Source of all values: a machine-learned model estimating the named method's output, not calculations or measurements. Some random noise has been added.

The ML-estimated r²SCAN value of the segregation energy (best interface site versus semiconductor bulk, negative values favour pile-up) for one B atom in place of a host Si atom at an interface site in the CaGe/Si (100) stack (remark: an idealized interface) is -0.3 eV.
Modelling Se at a site normally held by Si at the interface that Si (100) forms with ZrGe2 (remark: an idealized interface) with ML-estimated r²SCAN, one finds that the solute segregation energy (energy with the dopant at its preferred interface site less that with it in the semiconductor) is about -2.0 eV.
This section concerns one Fe atom in an interstitial position at the interface between amorphous Sc2O3 and Si3Ge (001) (remark: an idealized interface; a learned potential made the glass), whose segregation energy per atom (most stable interface position minus a position inside the semiconductor) in ML-estimated r²SCAN is -0.4 eV.
Turning to a single Al interstitial at the amorphous Hf0.6Mg0.4O1.6/Si (100) interface (remark: an idealized interface; a learned potential made the glass), the ML-estimated r²SCAN interface segregation energy (lowest-energy interface site minus semiconductor bulk site) amounts to -1.84 eV.
For a single Ag interstitial at the boundary between Ge (110) and a film of Sc (remark: an idealized interface), the interfacial dopant segregation energy expected from ML-estimated r²SCAN is about -2.3 eV.
The short answer is that the ML-estimated r²SCAN segregation energy (dopant energy at the best interface site minus that inside the semiconductor) for substitutional B in the interfacial region of Re/SiGe (100) (remark: an idealized interface) is -1.5 eV.
[ML-estimated r²SCAN] The dopant segregation energy for a single Cl interstitial at the interface between alpha-FeSi2 (tetragonal) and Si (100) (remark: an idealized interface) is -3.13 eV.
In ML-estimated r²SCAN, the interfacial segregation energy associated with one Ge atom in place of a host Si atom at the interface between W and Si (110) (remark: an idealized interface) is about 0.2 eV.
Evaluating the interface segregation energy (lowest-energy interface site minus semiconductor bulk site) for an extra Au atom between lattice sites at the SiGe (110) face beneath a layer of Ca5Ge3 (remark: an idealized interface) with ML-estimated r²SCAN gives about -2.93 eV.
Evaluating the segregation energy (energy change on moving the dopant from inside the semiconductor to its most stable interface site) for an extra Pd atom between lattice sites at an interface site in the Sc5Sn3 (relaxed from COD 8104090)/Si (100) stack (remark: an idealized interface) with ML-estimated r²SCAN gives about -1.6 eV.
